Estimates, from a fitted model

Columns: ML-estimated fundamental gap [eV]; ML-estimated bulk modulus [gigapascals]
Cs2Cd0.13Hg5.87S7 is 1.6, 37
Rb2Dy6Zn4In2O17 is 4.0, 120
CsInTe0.5S1.5 is 2.8, 21
CsCe2AgSe4 is 1.6, 35
ZrS1.55O0.45 is 2.3, 71
K1.92Ag0.08S is 2.4, 22
K4SrGe3O9 is 4.6, 51
In0.32Ga0.68Sb0.46As0.54 is 0.55, 64
Na2HgGeTe4 is 0.9, 22
PCuS (Pbcn) is 1.2, 76
CeCd3As3 is 0.39, 57
As0.07P0.93 (Cmce) is 0.28, 27
Ba2Bi2Te2O11 is 3.2, 80
NdBiSeSO (P4/nmm) is 0.59, 68
La2Li0.2Cu0.8O4 is 2.2, 120
LiZn2Ga0.99Si0.01O4 is 4.1, 110
Zn0.9Mg0.1Ga2Se4 is 2.5, 47
AgCuSbSe3 (P21/c) is 0.70, 39
BaAgSeF is 2.5, 53
Zn0.64Mn0.36GeP2 (Pna21) is 1.4, 74
Cu2ZnSn0.39Ge0.61S4 is 1.8, 79
Ba0.3Sr0.7TaO2N is 2.1, 170
Ru(YO3)2 is 1.3, 110
Br2SSb2 is 1.8, 21